Neural-network predictions for possibly hypothetical materials.

crystal, symmetry, method, remark, maximum zone-center phonon frequency (no LO-TO splitting) [cm⁻¹]
CaLa2O4, Fd-3m, ML-DFT (r2SCAN), without LO-TO splitting, 510
trigonal Be₄As₂O₉, P-3c1, ML-DFT (r2SCAN), without LO-TO splitting, 960
tetragonal AgAlMo₂O₈, I-4, ML-DFT (r2SCAN), without LO-TO splitting, 988
tetragonal Sn₃TeO₈, P4₁2₁2, ML-DFT (r2SCAN), without LO-TO splitting, 782
hexagonal Y₃Nb₂Si₃, P6₃/mcm, ML-DFT (r2SCAN), without LO-TO splitting, 348
IrAsO3, Pnma, ML-HSE06+D3, without LO-TO splitting, 762
Ag3NiGe3, C2/m, ML-DFT (r2SCAN), without LO-TO splitting, 252
triclinic Na₂Ir₁₂O₂₅, P1, ML-hybrid DFT (HSE06), without LO-TO splitting, 775
SrCa2Mg7O10, I4/m, ML-DFT (r2SCAN), without LO-TO splitting, 631
FeV(P2O7)2, P1, ML-r2SCAN+U, without LO-TO splitting, 1254
BW2VO6, R3, ML-r2SCAN+U, without LO-TO splitting, 966
monoclinic Sr₂Hf₃Ga₄O₁₃, P2/m, ML-r2SCAN0, without LO-TO splitting, 861
tetragonal CdSiTeO₆, P-42₁m, ML-DFT (r2SCAN), without LO-TO splitting, 866
orthorhombic Sc₄RhTe, Pnma, ML-DFT (r2SCAN), without LO-TO splitting, 270
monoclinic HfZrTaCr, C2/m, ML-DFT (r2SCAN), without LO-TO splitting, 231
Fe2MgIrO6, P21/c, ML-DFT (r2SCAN), without LO-TO splitting, 693